Surrogate-model predictions

At the estimated r2SCAN+rVV10 level, CuPd(110) bonded to MnP-type NiGe(011) (remark: this method has passed no lab check, and failed one on pairs that react) shows a work of interfacial separation per unit area of 3.1 J/m^2. At the estimated r2SCAN+rVV10 level, a film of Nb4N5(001) on SrO2(001) (remark: this method failed a lab check: work of separation) shows an interface separation energy of 1.9 J/m^2. At the estimated r2SCAN+rVV10 level, Pt(111) bonded to ZrO2(110) (polar orthorhombic hafnia type) (remark: this method failed a lab check: a work of adhesion's change between two substrates) shows a work of interfacial separation per unit area of 1.6 J/m^2. According to estimated r2SCAN+rVV10, a film of Cu(100) on AgTcO4(101) (remark: this method failed a lab check: work of separation) has an interface separation energy of 1.4 J/m^2. At the estimated r2SCAN+rVV10 level, a film of Sn(110) on DyH2(111) shows an interface separation energy of 1.3 J/m^2. According to estimated r2SCAN+rVV10, a film of NdSb(100) on LaRh(010) has an interface separation energy of 1.1 J/m^2. According to estimated r2SCAN+rVV10, a film of Ta2Ni(211) on RbLaS2(10-14) (remark: this method failed a lab check: work of separation) has an interface separation energy of 1.6 J/m^2. According to estimated r2SCAN+rVV10, a film of Zr5Si3(10-10) on TiSi2(010) [Cmcm] has an interface separation energy of 3.9 J/m^2. At the estimated r2SCAN+rVV10 level, a film of cubic CuI(110) on CrN(100) shows an interface separation energy of 0.7 J/m^2. At the estimated r2SCAN+rVV10 level, a film of fcc Co(100) on SnSe2(0001) (remark: this method failed a lab check: work of separation) shows an interface separation energy of 2.2 J/m^2. According to estimated r2SCAN+rVV10, R32 Ni3Se2(10-11) on Pm-3m BaSnO3(100) (remark: this method failed a lab check: work of separation) has an interface separation energy of 1.1 J/m^2. At the estimated r2SCAN+rVV10 level, a film of Pt3Si(10-1) on ThNi2(10-11) shows an interface separation energy of 4 J/m^2. At the estimated r2SCAN+rVV10 level, a film of Ir3Si(101) on BaPd(010) shows an interface separation energy of 2 J/m^2. According to estimated r2SCAN+rVV10, a film of ScAl3(110) on AlAs(100) (remark: this method failed a lab check: work of separation) has an interface separation energy of 2 J/m^2. At the estimated r2SCAN+rVV10 level, R-3c Zr3O(10-11) on Pnma SnS(100) (remark: this method failed a lab check: work of separation) shows an interface separation energy of 2.1 J/m^2. According to estimated r2SCAN+rVV10, Al(111) bonded to TiAl-terminated antiperovskite-type Ti3AlC(111) (remark: this method has passed no lab check, and failed one on pairs that react) has a work of interfacial separation per unit area of 3.2 J/m^2. At the estimated r2SCAN+rVV10 level, a film of Cr(110) on SnS(100) (remark: this method failed a lab check: work of separation) shows an interface separation energy of 2.1 J/m^2. According to estimated r2SCAN+rVV10, a film of Ta(111) on K2PdCl4(100) (remark: this method failed a lab check: work of separation) has an interface separation energy of 1.5 J/m^2. At the estimated r2SCAN+rVV10 level, a film of Nb3Si2(110) on SrHg(110) shows an interface separation energy of 2.3 J/m^2. According to estimated r2SCAN+rVV10, a film of GaO2H(100) on BaMoO4(112) has an interface separation energy of 0.7 J/m^2. At the estimated r2SCAN+rVV10 level, a film of TmIn3(111) on DyH2(111) shows an interface separation energy of 1.6 J/m^2. At the estimated r2SCAN+rVV10 level, a film of Mo2N(001) on NdZn(100) shows an interface separation energy of 2.9 J/m^2. At the estimated r2SCAN+rVV10 level, a film of YGe(111) on LaBi(100) shows an interface separation energy of 1.3 J/m^2. According to estimated r2SCAN+rVV10, In(101) bonded to MnP-type NiSi(111) (remark: this method has passed no lab check, and failed one on pairs that react) has a work of interfacial separation per unit area of 1.8 J/m^2. According to estimated r2SCAN+rVV10, Ce(001) bonded to orthorhombic perovskite-type YAlO3(100) (remark: this method failed a lab check: a work of adhesion's change between two substrates) has a work of interfacial separation per unit area of 1.6 J/m^2. According to estimated r2SCAN+rVV10, a film of CaZrO3(001) on ZrOS(110) has an interface separation energy of 1.9 J/m^2. According to estimated r2SCAN+rVV10, I4/mcm Ta5Si3(110) on P3121 GaAsO4(01-12) (remark: this method failed a lab check: work of separation) has an interface separation energy of 3.2 J/m^2. According to estimated r2SCAN+rVV10, P63/mmc NbSe2(0001) on I4/mcm Ta2B(001) has an interface separation energy of 2.6 J/m^2. According to estimated r2SCAN+rVV10, a film of Nb2GaC(0001) on RuP2(101) (remark: this method failed a lab check: work of separation) has an interface separation energy of 4.6 J/m^2. At the estimated r2SCAN+rVV10 level, Im-3m Li(111) on I4/mmm TiGa3(101) shows an interface separation energy of 2.1 J/m^2. At the estimated r2SCAN+rVV10 level, a film of PdTe(10-10) on ThP(100) shows an interface separation energy of 1.1 J/m^2. According to estimated r2SCAN+rVV10, Tl(0001) bonded to B-type pentoxide-type Ta2O5(100) (remark: this method failed a lab check: a work of adhesion's change between two substrates) has a work of interfacial separation per unit area of 0.5 J/m^2.